Estimated by a model fitted to DFT

According to ML-predicted r²SCAN, diffusion of interstitial F in orthorhombic Si2N2O (charge state +1) has a migration barrier of 1.28 eV.

At the ML-r²SCAN level, vacancy-mediated Lu diffusion on the Ta sublattice in bcc Ta shows a migration barrier of 1.07 eV.

According to ML-predicted r²SCAN, diffusion of interstitial W in corundum Al2O3 (charge state +1) has a migration barrier of 2.9 eV.

According to estimated r²SCAN, Ta migration by the vacancy mechanism in Ge (Fd-3m) (diamond-cubic, on Ge's site, paired with a vacancy of Ge, charge 0) has a migration barrier of 1.73 eV.

At the surrogate r²SCAN level, diffusion of interstitial Ca in zinc-blende GaP (charge state +2) shows a migration barrier of 1.47 eV.

At the ML-estimated r²SCAN level, La migration by the interstitial mechanism in CdTe (F-43m) (zinc-blende, charge +3) shows a migration barrier of 1.12 eV.

According to ML-predicted HSE, Au migration by the interstitial mechanism in HfO2 (P21/c) (monoclinic, charge +1) has a migration barrier of 2.43 eV.

According to surrogate r²SCAN, vacancy-mediated F diffusion on the O sublattice in rutile TiO2 (charge state +1) has a migration barrier of 1.74 eV.

According to ML-estimated HSE, Sb migration by the interstitial mechanism in CaF2 (Fm-3m) (fluorite-type, charge +3) has a migration barrier of 2.09 eV.

According to ML-predicted r²SCAN, vacancy-mediated Re diffusion on the Si sublattice in diamond-cubic Si (charge state -1) has a migration barrier of 2.16 eV.

At the ML-estimated r²SCAN level, diffusion of interstitial vanadium in ordered zinc-blende Si0.5Ge0.5 (charge state +1) shows a migration barrier of 1.23 eV.

At the ML-predicted r²SCAN level, diffusion of interstitial Ta in ordered crystalline ZnGaInO4 (charge state +2) shows a migration barrier of 1.12 eV.

According to surrogate r²SCAN, S migration by the vacancy mechanism in ZnSe (F-43m) (zinc-blende, on Se's site, paired with a vacancy of Se, charge 0) has a migration barrier of 2.22 eV.

At the surrogate r²SCAN level, Mg migration by the vacancy mechanism in Ag (Fm-3m) (fcc, on Ag's site, paired with a vacancy of Ag) shows a migration barrier of 0.58 eV.

At the surrogate r²SCAN level, vacancy-mediated Ge diffusion on the W sublattice in bcc W shows a migration barrier of 2.19 eV.

At the surrogate HSE level, diffusion of interstitial Y in β-Ga2O3 (charge state +3) shows a migration barrier of 1.07 eV.

According to estimated r²SCAN, diffusion of interstitial Ag in wurtzite GaN (charge state +2) has a migration barrier of 0.84 eV.

According to ML-r²SCAN, Br migration by the interstitial mechanism in ZrSiO4 (I41/amd) (zircon-type, charge -1) has a migration barrier of 0.16 eV.

According to ML-HSE, Al migration by the interstitial mechanism in SrTiO3 (I4/mcm) (tetragonal, charge +1) has a migration barrier of 1.25 eV.

At the surrogate r²SCAN level, diffusion of interstitial Ag in wurtzite AlN (charge state 0) shows a migration barrier of 0.7 eV.

At the ML-predicted r²SCAN level, diffusion of interstitial Br in rutile GeO2 (charge state +1) shows a migration barrier of 0.61 eV.

At the ML-estimated HSE level, diffusion of interstitial Sn in rhombohedral YOF (charge state 0) shows a migration barrier of 1.47 eV.